# Approximate values from a learned model for known or invented materials

When a cubic Nb(100) contact on rhombohedral NaN3(01-12) is calculated with ML-r²SCAN+rVV10 with HSE06 band edges (remark: this method failed a lab check), the Schottky barrier to the conduction band is 1.83 eV. When a cubic NbN(100) contact on tetragonal TeO2(100) is calculated with ML-r²SCAN+rVV10 with HSE06 band edges (remark: this method failed a lab check), the Schottky barrier to the conduction band is 1.41 eV.